* CuF8MnNa2 in R-3c: ML-r²SCAN+U and HSE06 ε(0) 6.41
* Al10Cs2O40Pt9TiTl8 in P1: ML-HSE06 ε(0) 9.9